Within ML-r²SCAN with HSE06 band edges, the point defect P_Si in ordered ZnSiSb0.5As1.5 (space group C2) (in the growth that favours it most) (remark: further charges may be stable) is found to have a formation energy in the +1 charge state with the Fermi level at the valence band maximum of 1.0 eV.
The point defect F_Te in ordered Mg0.25Zn0.75Te (space group Pmn21) (in the growth that favours it most) was studied in ML-r²SCAN+rVV10 with HSE06 band edges (remark: further charges may be stable), where its formation energy in the +1 charge state with the Fermi level at the valence band maximum equals 0.9 eV.
Within ML-r²SCAN+rVV10 with HSE06 band edges, F on S's site in Tl3SbS3 (space group R3m) (in the growth that favours it most) (remark: further charges may be stable) is found to have a formation energy in the +1 charge state with the Fermi level at the valence band maximum of -0.4 eV.
Within ML-r²SCAN with HSE06 band edges, Se on P's site in BaMg5P4 (space group P-3m1) (in the growth that favours it most) (remark: further charges may be stable) is found to have a formation energy in the +1 charge state with the Fermi level at the valence band maximum of -1.1 eV.
Within ML-r²SCAN with HSE06 band edges, La on Sr's site in SrB2C2 (space group Cmce) (in the growth that favours it most) (remark: further charges may be stable) is found to have a formation energy in the +1 charge state with the Fermi level at the valence band maximum of -1.0 eV.
Within ML-r²SCAN+rVV10 with HSE06 band edges, the point defect F_S in S2Si (space group P21/c) (in the growth that favours it most) (remark: further charges may be stable) is found to have a formation energy in the +1 charge state with the Fermi level at the valence band maximum of -0.3 eV.
The point defect Vac_As in ordered Mg0.5Zn0.5SiAs2 (space group I-4) (in the growth that favours it most) was studied in ML-r²SCAN+rVV10 with HSE06 band edges (remark: further charges may be stable), where its formation energy in the +1 charge state with the Fermi level at the valence band maximum equals 2.0 eV.
The point defect Si_Zn in AsInTeZn (space group R3m) (in the growth that favours it most) was studied in ML-r²SCAN+rVV10 with HSE06 band edges (remark: further charges may be stable), where its formation energy in the +1 charge state with the Fermi level at the valence band maximum equals 0.9 eV.
The point defect Ca_Hf in CaHf2O8Te (space group Cmmm) (in the growth that favours it most) was studied in ML-r²SCAN with HSE06 band edges (remark: further charges may be stable), where its formation energy in the +1 charge state with the Fermi level at the valence band maximum equals 3.6 eV.
Within ML-r²SCAN with HSE06 band edges, Ge vacancy in Ag2SnGeS4 (space group Pmn21) (in the growth that favours it most) (remark: further charges may be stable) is found to have a formation energy in the +1 charge state with the Fermi level at the valence band maximum of 2.3 eV.
Within ML-r²SCAN+rVV10 with HSE06 band edges, the point defect Si_Mg in ordered MgBr0.5Cl1.5 (space group R-3m) (in the growth that favours it most) (remark: further charges may be stable) is found to have a formation energy in the +1 charge state with the Fermi level at the valence band maximum of -0.8 eV.
Within ML-r²SCAN with HSE06 band edges, Si on Ga's site in AuGaS2 (space group Cc) (in the growth that favours it most) (remark: further charges may be stable) is found to have a formation energy in the +1 charge state with the Fermi level at the valence band maximum of 0.0 eV.
Within ML-r²SCAN with HSE06 band edges, the point defect Ge_Tl in S3TaTl (space group Pnma) (in the growth that favours it most) (remark: further charges may be stable) is found to have a formation energy in the +1 charge state with the Fermi level at the valence band maximum of -0.1 eV.
The point defect Si_B in B2MgO5Sr (space group P21/c) (in the growth that favours it most) was studied in ML-r²SCAN with HSE06 band edges (remark: further charges may be stable), where its formation energy in the +1 charge state with the Fermi level at the valence band maximum equals -2.4 eV.
The point defect Vac_Hf in HfLu2S6Sn (space group C2/m) (in the growth that favours it most) was studied in ML-r²SCAN+rVV10 with HSE06 band edges (remark: further charges may be stable), where its formation energy in the +1 charge state with the Fermi level at the valence band maximum equals 2.7 eV.
Interstitial H in LaNb3O9 (space group C2/m) (in the growth that favours it most) was studied in ML-r²SCAN with HSE06 band edges (remark: further charges may be stable), where its formation energy in the +1 charge state with the Fermi level at the valence band maximum equals -2.3 eV.